Estimates, from a fitted model

For each compound: ML-estimated mean atomic volume [Å³]; ML-estimated total thermal conductivity [W/(m K)]
Cu2PO3: 11.94, 1.72
La2Te3WO12: 14.81, 1.23
N12H6S6: 13.19, 3.86
Al5V2Ga5: 15.89, 16.5
RbSbSeF4: 20.6, 0.70
Zn3Ga10Fe2S20: 20.8, 2.50
Ni2Ti2C12Yb7: 12.75, 6.3
Sr2LiHfI3N2: 25.0, 1.22